# Machine-learning estimates (not first-principles results)

| Formula | Space group | System | Functional | Remark | Result |
|---|---|---|---|---|---|
| a-Si0.84N0.16 (mass density 2.238 g cm⁻³) | - | - | ML-r²SCAN | a learned potential made the glass | static dielectric constant 15 |
| Zn2InSb2 | P-3m1, No. 164 | - | ML-r²SCAN+rVV10 | - | predicted band gap 0.0 eV |
| LaRuAgIn | R3m | - | ML-r²SCAN | - | shear modulus 24 GPa |
| fcc Pt(111)/monoclinic V6C5(021) junction | - | - | ML-r²SCAN+rVV10 | this method failed a lab check | work of separation 4.0 J/m² |
| Ca2ScTaO6 | P-1, No. 2 | interstitial oxygen (O_{i}) | ML-r²SCAN with HSE06 band edges | further charges may be stable | transition level above valence band (+1/0) 1.1 eV |
| InF3 | R-3c, No. 167 | copper-on-indium substitution (CuIn), growth conditions most conducive to defect formation | ML-r²SCAN with HSE06 band edges | further charges may be stable | formation energy with Fermi level in mid gap 0.5 eV |
| V3CoGe2 | Imma, No. 74 | - | ML-r²SCAN | - | plasma frequency 2.1 eV |
| cubic Si(111)/tetragonal CuAlS2(101) junction, fit 2 | - | - | ML-r²SCAN+rVV10 with HSE06 band edges | - | valence offset (film less substrate) 1.1 eV |
| a-As5Ge27In49S19 | - | - | ML-r²SCAN | a learned potential made the glass | static dielectric constant 27 |
| VNi2Bi | Cmcm | - | ML-r²SCAN | - | predicted band gap 0.0 eV |
| Ta3Al3C | Fd-3m | - | ML-r²SCAN, quasi-harmonic to first order | - | mean linear thermal expansion at 300 K by r2SCAN 7 10⁻⁶/K |
| RbLaZnS3 | Cmcm, No. 63 | - | ML-r²SCAN and r²SCAN+rVV10 | - | electronic permittivity 4.4 |
| Li3TaO4 | C2/c, No. 15 | hafnium-on-tantalum substitution (HfTa) | ML-HSE06 | further charges may be stable | transition level above valence band (0/-1) 0.9 eV |
| tetragonal SrMoO4(112) covered by hexagonal NbN(10-11) | - | - | ML-r²SCAN+rVV10 with HSE06 band edges | this method failed a lab check | electron barrier 0.5 eV |
| amorphous W42Al28Hf14Si16 | - | - | ML-r²SCAN | a learned potential made the glass | formation energy 0.0 eV/atom |
| ordered ZnGa0.5Al0.5 | P4/mmm, No. 123 | (102) surface | an ML model of the study of adsorption in HSE06 (starting from r²SCAN's structures) | - | adsorption energy of NH3 by HSE06 -0.5 eV |